According to ML-r²SCAN on a learned potential's paths, migration of the silver vacancy in Ag3PSe4 [Pmn2_1] (ion charge: 1, path: the easiest) has a migration barrier of 0.28 eV.

At the ML-r²SCAN on a learned potential's paths level, migration of the oxygen vacancy in V5K3O14 [P31m] (ion charge: -2, path: the easiest) shows a migration barrier of 0.63 eV.

At the ML-HSE06 on a learned potential's paths level, Cu_i migration in SnCuHo2NdS7 [P6_3] (ion charge: 1, path: the easiest) shows a migration barrier of 0.37 eV.

According to ML-r²SCAN on a learned potential's paths, migration of the strontium vacancy in SrO2 [I4/mmm] (ion charge: 2, path: the easiest) has a migration barrier of 1.24 eV.

According to ML-r²SCAN+rVV10 on a learned potential's paths, migration of the rubidium vacancy in BiAuKRb [Pbcm] (path: the easiest) has a migration barrier of 0.33 eV.

At the ML-r²SCAN+rVV10 on a learned potential's paths level, Cu_i migration in stannite-type SnHgCu2S4 (path: the easiest) shows a migration barrier of 0.20 eV.

At the ML-HSE06 on a learned potential's paths level, Mg_i migration in Zn3MgTe4 [P-43m] (ion charge: 2, path: the easiest) shows a migration barrier of 0.61 eV.

According to ML-r²SCAN+U on a learned potential's paths, Zn migration by the vacancy mechanism in Zn2Sn3O8 [P63mc] (charge: 2, path: the easiest) has a migration barrier of 1.13 eV.

According to ML-r²SCAN+U+rVV10 on a learned potential's paths, migration of the bromine vacancy in NiBr2 [R-3m] (ion charge: -1, path: the easiest) has a migration barrier of 1.15 eV.

According to ML-r²SCAN on a learned potential's paths, migration of the calcium vacancy in Zn3CoCa [Cmcm] (path: the easiest) has a migration barrier of 1.00 eV.

At the ML-HSE06 on a learned potential's paths level, Ra migration by the interstitial mechanism in Ra3CaTa2O9 [P63/mmc] (charge: 2, path: the easiest) shows a migration barrier of 0.56 eV.

According to ML-HSE06 on a learned potential's paths, migration of the manganese vacancy in V2Mn2O7 [C2/c] (ion charge: 2, path: the easiest) has a migration barrier of 0.92 eV.

At the ML-r²SCAN+U on a learned potential's paths level, migration of the indium vacancy in MoInO4 [C2/c] (ion charge: 3, path: the easiest) shows a migration barrier of 1.72 eV.

At the ML-r²SCAN on a learned potential's paths level, Si migration by the vacancy mechanism in SrSi2 [I41/amd] (path: the easiest) shows a migration barrier of 0.72 eV.

According to ML-r²SCAN on a learned potential's paths, Mg_i migration in Pd5MgAs [P4/mmm] (path: the easiest) has a migration barrier of 1.75 eV.

According to ML-r²SCAN on a learned potential's paths, Ti_i migration in Ti3Ge [P4_2/n] (path: the easiest) has a migration barrier of 0.41 eV.

According to ML-HSE06 on a learned potential's paths, migration of the actinium vacancy in NpAc2LaO8 [P2/m] (ion charge: 1, path: the easiest) has a migration barrier of 2.36 eV.

According to ML-r²SCAN on a learned potential's paths, In migration by the interstitial mechanism in SrIn3 [P63/mmc] (path: the easiest) has a migration barrier of 0.08 eV.

At the ML-r²SCAN on a learned potential's paths level, O migration by the vacancy mechanism in Ti2InO [P63/mmc] (path: the easiest) shows a migration barrier of 2.37 eV.

According to ML-r²SCAN on a learned potential's paths, Sb migration by the vacancy mechanism in Al12Co3SbAu17 [Cmmm] (path: the easiest) has a migration barrier of 1.25 eV.

According to ML-r²SCAN on a learned potential's paths, migration of the antimony vacancy in Y8Sb4C7 [I4/mmm] (path: the easiest) has a migration barrier of 1.45 eV.

According to ML-HSE06 on a learned potential's paths, In migration by the vacancy mechanism in In7GaSe8 [P63mc] (charge: 1, path: the easiest) has a migration barrier of 1.11 eV.

At the ML-HSE06 on a learned potential's paths level, migration of the potassium vacancy in Mg4KAs3 [R-3m] (path: the easiest) shows a migration barrier of 0.69 eV.

At the ML-r²SCAN on a learned potential's paths level, migration of the sulfur vacancy in Co2Ca2SiS3O4 [P2_1] (ion charge: -2, path: the easiest) shows a migration barrier of 0.79 eV.